# Properties predicted by machine learning (not calculations)

[an ML model of a dielectric-dependent hybrid + SOC] PbZr0.25Ge0.75O3/AgTaO3 on SrZr0.75Ge0.25O3(001) (remark: this method failed a lab check): VBM of the first layer relative to the second layer = 0.13 eV
[ML-HSE] trigonal BaGeOS2 (space group P31m): electronic contribution to the dielectric constant = 4.12
[ML-r²SCAN] monoclinic PbSc2Te4 (space group C2/m), (1 0 0) facet, from the bulk band edges: ionization potential = 4.31 eV
[ML-r2SCAN+rVV10] Ba14Co3Ge3Bi9 (space group P2/m): predicted band gap = 0.07 eV
[ML-r2SCAN+rVV10 with HSE06 band edges] Y2SiO5 (10-1) contacted by TiN (100) (remark: this method failed a lab check): barrier height ΦBn = 1.61 eV
[ML-r2SCAN+rVV10] Mn2N bilayer (remark: this method failed a lab check): interfacial work of separation = 0.420 J m-2
[ML-HSE06 + SOC] In0.1875Al0.125Ga0.6875As/AlAs heterostructure (substrate: InP(001)) (remark: this method failed a lab check): VBM of the first layer relative to the second layer = 0.44 eV
[ML-r2SCAN+rVV10] As0.47Sb0.31Se0.22 glass (remark: a learned potential made the glass): density (d) = 5.32 g/cm^3